Estimated by a model fitted to DFT

| compound | functional | remark | work of separation W_sep [J m⁻²] |
|---|---|---|---|
| hexagonal Zr5Al3C(10-11) on top of rhombohedral KSmS2(10-14) | ML-estimated r2SCAN+rVV10 | this method failed a lab check: work of separation | 1.4 |
| cubic Mo3Si(100) on top of monoclinic Ta2Se3(10-1) | ML-estimated r2SCAN+rVV10 | - | 1.77 |
| cubic RuAl(111) on top of rhombohedral ScCl3(0001) | ML-estimated r2SCAN+rVV10 | this method failed a lab check: work of separation | 0.58 |
| B2 TmTl(111) on top of trigonal CaMg2Bi2(0001) | ML-estimated r2SCAN+rVV10 | this method failed a lab check: work of separation | 1.26 |
| hexagonal Tm(0001) on top of hexagonal Nb2AlC(0001) | ML-estimated r2SCAN+rVV10 | - | 3.58 |
| trigonal GaPO4(0001) on top of orthorhombic Sr2Si(010) | ML-estimated r2SCAN+rVV10 | - | 2.73 |
| rutile-type IrO2(100) on top of cubic Pd13Te3(111) | ML-estimated r2SCAN+rVV10 | - | 2.07 |
| interface between Au(001) and O-ended PdCoO2(0001) | ML-estimated r2SCAN+rVV10 | this method has passed no lab check, and failed one on pairs that react | 1.95 |
| hexagonal Pm(0001) on top of orthorhombic HfSi(001) | ML-estimated r2SCAN+rVV10 | - | 2.48 |
| Fm-3m Ir(110) on Fmmm Cs2P3(001) | ML-estimated r2SCAN+rVV10 | this method failed a lab check: work of separation | 0.66 |
| t-ZrO2(100) on top of cubic SrF2(110) | ML-estimated r2SCAN+rVV10 | - | 1.07 |
| Ce(111) on Ta3N5(110) (pseudobrookite structure) | ML-estimated r2SCAN+rVV10 | this method failed its lab check | 2.87 |
| interface between TiAl(101) and MoO2(−101) | ML-estimated r2SCAN+rVV10 | this method has passed no lab check, and failed one on pairs that react | 3.23 |
| β-DyH2(111) on top of orthorhombic SiS2(100) | ML-estimated r2SCAN+rVV10 | this method failed a lab check: work of separation | 0.43 |
| hexagonal Ti(0001) on top of L12 TmIn3(111) | ML-estimated r2SCAN+rVV10 | - | 2.93 |
| tetragonal CuInS2(101) on top of rhombohedral Th3N4(0001) | ML-estimated r2SCAN+rVV10 | - | 1.01 |